Estimates for ideal, clean interfaces

compound  method  remark  ideal work of separation [J/m^2]
ErMg(110)/W2C(010) interface  estimated r2SCAN+rVV10  -  4
V6Si5(110)/NdGa2(0001) interface  estimated r2SCAN+rVV10  -  3.1
NiGe(101)/MgAu(111) interface  estimated r2SCAN+rVV10  -  2.1
Cu2GeTe3(101)/RbLaO2(0001) interface  estimated r2SCAN+rVV10  this method failed a lab check: work of separation  0.4
Pm-3m FeCo(110) on Fm-3m Pd(111)  estimated r2SCAN+rVV10  -  4.2
Fd-3m YNi2(100) on P4/mbm YB4(001)  estimated r2SCAN+rVV10  -  4.7
NbGa3(001)/LiF(100) interface  estimated r2SCAN+rVV10  this method failed a lab check: work of separation  0.8
P63/mmc La(0001) on Fm-3m CoSi2(110)  estimated r2SCAN+rVV10  -  3.3
PdCoO2(0001)/Bi2O3(010) interface  estimated r2SCAN+rVV10  this method failed a lab check: work of separation  1.4
BP(110)/Ar(111) interface  estimated r2SCAN+rVV10  -  0.2
Cmcm CaTi2O4(001) on R-3m B(01-12)  estimated r2SCAN+rVV10  this method failed a lab check: work of separation  2.2
F-43m GaAs(111)A on Pnnm Bi2O2S(021)  estimated r2SCAN+rVV10  -  0.7
Pm-3n W(110) on I-42d AgGaTe2(110)  estimated r2SCAN+rVV10  this method failed a lab check: work of separation  2.4
Ga(001)/SrSe(100) interface  estimated r2SCAN+rVV10  this method failed a lab check: work of separation  0.6
Pnma IrGe(011) on P-3m1 PdTe2(0001)  estimated r2SCAN+rVV10  -  1.2
P21 Te2O5(001) on Immm Na2PtO2(011)  estimated r2SCAN+rVV10  -  0.9